# Approximate values from a learned model for known or invented materials (not calculations)

ML-HSE06 + SOC predicts that Zn0.0625Cd0.9375Se/In0.9375Ga0.0625Sb on InP(001) (remark: this method failed a lab check) has a valence band offset ΔE_v (positive if lower in In₀.₉₃₇₅Ga₀.₀₆₂₅Sb) of -1.82 eV.

ML-r2SCAN+rVV10 gives YHf₃Mn₃In₂SnSe₁₆ (P2/m) a formation energy of -1.11 eV/atom.

ML-r2SCAN meta-GGA predicts that Sc₂Pt₉Sb (P4/mmm) has a plasma frequency ω_p of 2.65 eV.

ML-r2SCAN meta-GGA gives CrMo (P2₁/m) a plasma frequency ω_p of 4.62 eV.